# Values estimated by a neural network (not first-principles results)

Formula	Symmetry	Case	Theory	Remark	Result
Pd(001) deposited on Ta2C(01−11)	-	-	ML-r2SCAN+rVV10	this method failed a lab check	W_sep 4.57 J/m2
trigonal S	P3121, no. 152	monovacancy, growth conditions giving the lowest defect formation energy	ML-r2SCAN+rVV10 with HSE06 band edges	further charges may be stable	formation energy with the Fermi level at midgap 0.83 eV